Y2AuVO6 (space group No. 14)
functional: ML-HSE
reflectance R (hν < E_g): 0.154

Si8Te7SeO8 (space group No. 30)
functional: ML-HSE
reflectance R (hν < E_g): 0.124

V3(SeO4)2 (space group No. 14)
functional: ML-r2SCAN+U and HSE06
reflectance R (hν < E_g): 0.112

CuTaO3 (space group No. 12)
functional: ML-r²SCAN
reflectance R (hν < E_g): 0.142

Zn3Se2O (space group Cc)
functional: ML-HSE
reflectance R (hν < E_g): 0.164

Ti3MnGa4O14 (space group No. 157)
functional: ML-HSE
reflectance R (hν < E_g): 0.136

AgHgSeBr (space group Pmma)
functional: ML-HSE
reflectance R (hν < E_g): 0.160

Zn2Si(P2O7)2 (space group No. 15)
functional: ML-HSE
reflectance R (hν < E_g): 0.0518

Fe2RhBO6 (space group R-3m)
functional: ML-HSE
reflectance R (hν < E_g): 0.167

CuMoTeO6 (space group No. 18)
functional: ML-r2SCAN+U+rVV10 and HSE06
reflectance R (hν < E_g): 0.134

Ba4CaU3O12 (space group No. 12)
functional: ML-r2SCAN+U and HSE06
reflectance R (hν < E_g): 0.117

As3HPb6O14 (space group No. 6)
functional: ML-HSE
reflectance R (hν < E_g): 0.118